La2Ir3CuMg4 [P-4m2]; ML-DFT-HSE06; predicted band gap 0.0 eV
Sc5Ru4Ir [P4/mmm]; ML-DFT-HSE06; predicted band gap 0.0 eV
AlSbTe [Pnma]; ML-GW (G0W0 from r2SCAN); predicted band gap 1.8 eV
Na2MgSiSe4 [Pc]; ML-DFT-HSE06; predicted band gap 3.7 eV